Estimates for ideal, clean interfaces

{"compound": "Cu3Au(111) on top of N-terminated Ta2N(11−21)", "method": "ML-predicted r²SCAN+rVV10", "remark": "this method has passed no lab check, and failed one on pairs that react", "work of separation [J/m²]": 2.05}